These calculated values have been blurred a little, so none is exact

crystal, space group, system, theory, result
wurtzite GaN, P63mc, As on N's site next to Ge on Ga's site, approximate DFT-HSE06, binding energy (positive if they attract) (Fermi level at mid-gap) -0.27 eV
zinc-blende CdTe, F-43m, vacancy of Cd next to interstitial H, approximate DFT-HSE06, binding energy (positive if they attract) (Fermi level at mid-gap) 1.29 eV
HfZrO4, "Pc, no. 7", "defect pair of La on the Hf site and Ta on the Hf site, ordered alloy phase", approximate DFT-HSE06, binding energy (positive if they attract) (between neutral defects) 4.17 eV
h-BN, "P63/mmc, no. 194", defect pair of Be on the B site and a N-site vacancy, approximate DFT-HSE06, binding energy (positive if they attract) (Fermi level at the valence band's top) 2.02 eV